Machine-learning estimates, not calculations

Cu3Sn(100) [Pmmn] grown on Cr2O3(01-12) [R-3c] | ML-predicted r2SCAN+rVV10 (remark: this method failed a lab check: work of separation) | interfacial work of separation 1.3 J/m²
KHgF3(100) [Pm-3m] grown on ZrSiO4(110) [I41/amd] | ML-predicted r2SCAN+rVV10 | interfacial work of separation 1.8 J/m²